Neural-network predictions.

formula  symmetry  system  theory  remark  result
Se18H12FNO3  P-1  -  ML-r2SCAN meta-GGA  -  r²SCAN energy gap without spin-orbit interaction 1.68 eV
diyttrium trisulfate  R-3c  -  ML-r2SCAN shifted to the HSE06 gap  -  refractive index perpendicular to the c axis at 589 nm 1.54
La2GdO3  P-3m1  -  ML-r2SCAN meta-GGA  -  imaginary part of the dielectric constant due to interband transitions at 0.75 eV 36.3
film of HgCdTe2(001) [zincblende (100)] on BaZnO2(01-12)  -  -  ML-r2SCAN+rVV10  -  minimum atom–atom distance between film and substrate 2.12 Å
K2ZnGeO4  Pc  -  ML-r2SCAN meta-GGA  -  phonon free energy at 50 K 56.6 meV atom⁻¹
magnesium fluorotitanate  Fm-3m  -  ML-r2SCAN meta-GGA  -  estimated band gap volume deformation potential -2.69 eV
Ba3CeSe7  Imm2  As-for-Se substitution  ML-HSE06 hybrid DFT  further charges may be stable  (0/-) thermodynamic transition level below the conduction band edge 0.88 eV
BaLaNi2Si6  P4mm  -  ML-r2SCAN meta-GGA  -  atomic volume 18.0 A^3/atom